Machine-learning estimates, not calculations

Task: estimate the ML-r2SCAN+rVV10 result for MnGa(001) on TaIr3(111).
Answer: work of separation per unit area 4.71 J m⁻²

Q: What does ML-r2SCAN+rVV10 give for Y2Si2O7(110) on SrNiF6(11-20)?
A: The work of separation per unit area is 1.18 J m⁻².

Task: estimate the ML-r2SCAN+rVV10 result for Ta(110) on Nb3Se4(11-20).
Answer: work of separation per unit area 2.29 J m⁻²

Task: estimate the ML-r2SCAN+rVV10 result for Fm-3m CeO2(111) on C2/c BiO2(111).
Answer: work of separation per unit area 1.72 J m⁻²

Q: What does ML-r2SCAN+rVV10 give for I4/mmm Mn2Au(001) on I4/mmm NbGa3(112)?
A: The work of separation per unit area is 2.91 J m⁻².

Task: estimate the ML-r2SCAN+rVV10 result for Fd-3m LaNi2(110) on Cmcm FeAl6(100).
Answer: work of separation per unit area 3.1 J m⁻²

Task: estimate the ML-r2SCAN+rVV10 result for Fm-3m Au(110) on Fm-3m Li2Se(110) (remark: this method failed a lab check: work of separation).
Answer: work of separation per unit area 1.08 J m⁻²

Task: estimate the ML-r2SCAN+rVV10 result for Fm-3m Pd(110) on Cmcm TiSi2(021).
Answer: work of separation per unit area 4.65 J m⁻²

Q: What does ML-r2SCAN+rVV10 give for the KTaO3(110) (cubic perovskite type)–Mo(110) interface (remark: this method failed a lab check: a work of adhesion's change between two substrates)?
A: The interface separation energy is 1.59 J m⁻².

Task: estimate the ML-r2SCAN+rVV10 result for Ni(111) on TiSi2(111) (Fddd).
Answer: work of separation per unit area 3.62 J m⁻²

Task: estimate the ML-r2SCAN+rVV10 result for NaCl(110) on Cu2ZnSnSe4(100).
Answer: work of separation per unit area 0.3 J m⁻²

Task: estimate the ML-r2SCAN+rVV10 result for YCrO3(001) on InAs(110).
Answer: work of separation per unit area 0.82 J m⁻²

Task: estimate the ML-r2SCAN+rVV10 result for body-centered cubic W(100) on TlAlF4(001) (remark: this method failed a lab check: work of separation).
Answer: work of separation per unit area 0.59 J m⁻²

Q: What does ML-r2SCAN+rVV10 give for Ni3Si(100) on Nb5Si3(110)?
A: The work of separation per unit area is 5.23 J m⁻².

Task: estimate the ML-r2SCAN+rVV10 result for CaSO4(100) on Rb2PtCl6(111).
Answer: work of separation per unit area 0.28 J m⁻²

Q: What does ML-r2SCAN+rVV10 give for Ni3Si(110) on LaCd(110)?
A: The work of separation per unit area is 3.52 J m⁻².

Task: estimate the ML-r2SCAN+rVV10 result for SrRuO3(010) on Zr(0001).
Answer: work of separation per unit area 5.91 J m⁻²

Q: What does ML-r2SCAN+rVV10 give for HfC(100) on ZrN(100)?
A: The work of separation per unit area is 4.12 J m⁻².

Task: estimate the ML-r2SCAN+rVV10 result for YAg(100) on Sr2Si(001) (remark: this method failed a lab check: work of separation).
Answer: work of separation per unit area 1.32 J m⁻²

Q: What does ML-r2SCAN+rVV10 give for Nb2Se3(10-1) on W5Si3(101)?
A: The work of separation per unit area is 1.62 J m⁻².

Q: What does ML-r2SCAN+rVV10 give for IrSi(010) on B6As(0001) (remark: this method failed a lab check: work of separation)?
A: The work of separation per unit area is 3.96 J m⁻².

Q: What does ML-r2SCAN+rVV10 give for F-43m NiMnSb(100) on Pbam PbZrO3(001) (remark: this method failed a lab check: work of separation)?
A: The work of separation per unit area is 1.69 J m⁻².

Task: estimate the ML-r2SCAN+rVV10 result for ErSb(100) on PtAs2(100) (remark: this method failed a lab check: work of separation).
Answer: work of separation per unit area 1.4 J m⁻²

Q: What does ML-r2SCAN+rVV10 give for zinc-blende BN(111)A on SrGeTeO6(0001)?
A: The work of separation per unit area is 1.21 J m⁻².

Q: What does ML-r2SCAN+rVV10 give for ZrRu(110) on CsF(100) (remark: this method failed a lab check: work of separation)?
A: The work of separation per unit area is 0.8 J m⁻².

Q: What does ML-r2SCAN+rVV10 give for Ti5Si4(001) on TiAlN2(110) [rock salt (100)]?
A: The work of separation per unit area is 2.47 J m⁻².

Task: estimate the ML-r2SCAN+rVV10 result for Mg2PN3(100) on MgTi2O5(001).
Answer: work of separation per unit area 1.25 J m⁻²

Q: What does ML-r2SCAN+rVV10 give for Be(0001) on Rb2O(100) (remark: this method failed a lab check: work of separation)?
A: The work of separation per unit area is 0.63 J m⁻².

Task: estimate the ML-r2SCAN+rVV10 result for MoSi2(001) on CsICl2(01-12) (remark: this method failed a lab check: work of separation).
Answer: work of separation per unit area 1.21 J m⁻²

Q: What does ML-r2SCAN+rVV10 give for P-6m2 ZrTe(10-10) on F-43m HoNiSb(110) (remark: this method failed a lab check: work of separation)?
A: The work of separation per unit area is 1.01 J m⁻².

Task: estimate the ML-r2SCAN+rVV10 result for NiSb(10-10) on Ag3AsS4(010) (remark: this method failed a lab check: work of separation).
Answer: work of separation per unit area 0.49 J m⁻²

Q: What does ML-r2SCAN+rVV10 give for Fd-3m Si(110) on R-3c LaAlO3(11-20)?
A: The work of separation per unit area is 1.89 J m⁻².